Neural-network predictions for possibly hypothetical materials (not first-principles results):

With ML-r2SCAN with HSE06 band edges, we obtain for YH2 on In2AsP(110) (remark: this method failed a lab check) an n-type Schottky barrier of -0.24 eV. With ML-r²SCAN, we obtain for Co alloyed with Sb (T = 600 K) a grain-boundary segregation free energy ΔG_seg of -0.68 eV.